Machine-learning estimates, not calculations

formula & method & remark & result \\
\hline
CuAu-type NbIr (101)/CsCl-type YAg (100) junction & surrogate r²SCAN+rVV10 & - & work of interfacial separation 3.57 J m-2 \\
rutile-type RuO₂ (100)/tetragonal NiF₂ (100) junction & surrogate r²SCAN+rVV10 & this method failed a lab check: work of separation & work of interfacial separation 2.4 J m-2 \\
P63/mmc PdTe(0001) on P63/mmc Nd(0001) & surrogate r²SCAN+rVV10 & - & work of interfacial separation 2.89 J m-2 \\
monoclinic TaSe₃ (101̄)/trigonal TiS₂ (0001) junction & surrogate r²SCAN+rVV10 & this method failed a lab check: work of separation & work of interfacial separation 0.26 J m-2 \\
Fm-3m PtIn2(111) on P-62m SrP(10-10) & surrogate r²SCAN+rVV10 & this method failed a lab check: work of separation & work of interfacial separation 1.38 J m-2 \\
tetragonal Nb₅Si₃ (100)/ferroelectric orthorhombic HfO₂ (100) junction & surrogate r²SCAN+rVV10 & this method failed a lab check: work of separation & work of interfacial separation 2.08 J m-2 \\
I41md TaP(001) on C2/m AlNbO4(20-1) & surrogate r²SCAN+rVV10 & this method failed a lab check: work of separation & work of interfacial separation 1.57 J m-2 \\
AgMg (110) bonded to B-type pentoxide-type Nb₂O₅ (110) & surrogate r²SCAN+rVV10 & this method failed a lab check: a work of adhesion's change between two substrates & work of separation (WoS) 1.45 J m-2 \\
hexagonal close-packed Lu (101̄0)/hexagonal Dy (101̄1) junction & surrogate r²SCAN+rVV10 & - & work of interfacial separation 2.27 J m-2 \\
Y (0001) bonded to C (110) (diamond type) & surrogate r²SCAN+rVV10 & this method failed its lab check & work of separation (WoS) 4.72 J m-2 \\
cubic Laves phase MgCu₂ (110)/cubic MgAu (100) junction & surrogate r²SCAN+rVV10 & - & work of interfacial separation 2.64 J m-2 \\
face-centered cubic Au (100)/cubic ScPtSb (110) junction & surrogate r²SCAN+rVV10 & this method failed a lab check: work of separation & work of interfacial separation 2.25 J m-2 \\
Pm-3m CoAl(111) on P-3m1 TiSe2(0001) & surrogate r²SCAN+rVV10 & - & work of interfacial separation 1.78 J m-2 \\
cementite-type Cr₃C (011)/tetragonal MnPd (101) junction & surrogate r²SCAN+rVV10 & - & work of interfacial separation 4.15 J m-2 \\
cubic YIr₂ (100)/NaCl-type TbAs (100) junction & surrogate r²SCAN+rVV10 & - & work of interfacial separation 2.42 J m-2 \\
orthorhombic BaPd (010)/tetragonal PbTiO₃ (100) junction & surrogate r²SCAN+rVV10 & this method failed a lab check: work of separation & work of interfacial separation 1.05 J m-2 \\